Machine-learning estimates, not calculations

[ML-predicted DFT-HSE06] MgO [Fm-3m], P on O's site next to Sc on Mg's site (remark: shallow levels aren't counted): double donor level (2+/+) above Ev = 1.7 eV
[ML-estimated DFT-HSE06] monoclinic ZrO₂, Sn–Fe defect pair (Sn_Zr–Feᵢ) (remark: shallow levels aren't counted): triple donor level (3+/2+) above Ev = 1.63 eV
[ML-DFT-HSE06] θ-Al₂O₃ [C2/m, no. 12], P–Re defect pair (P_Al–Re_Al) (remark: shallow levels aren't counted): acceptor level (0/-) above Ev = 5.46 eV
[ML-DFT-HSE06] β-Ga₂O₃ [C2/m, no. 12], Ca–Mo defect pair (Ca_Ga–Mo_Ga) (remark: shallow levels aren't counted): acceptor level (0/-) above Ev = 3.61 eV
[ML-estimated DFT-HSE06] alpha-quartz SiO2 [P3221], N on O's site next to interstitial Cu (remark: shallow levels aren't counted): donor level (+/0) above Ev = 3.06 eV
[ML-estimated DFT-HSE06] bixbyite scandium(III) oxide, complex of substitutional Na on the Sc site and substitutional In on the Sc site (remark: shallow levels aren't counted): transition level (0/2-) above Ev = 1.16 eV
[ML-DFT-HSE06] monoclinic HfO2 [P21/c], Nb on Hf's site next to interstitial K (remark: shallow levels aren't counted): donor level (+/0) above Ev = 4.18 eV
[estimated DFT-HSE06] w-AlN, Na–C defect pair (Na_Al–Cᵢ) (remark: shallow levels aren't counted): transition level (2+/0) above Ev = 1.45 eV